According to ML-r2SCAN, Sc₃GeS₂ in P3̄m1 has a reflectance (450 nm) of 38.6 %.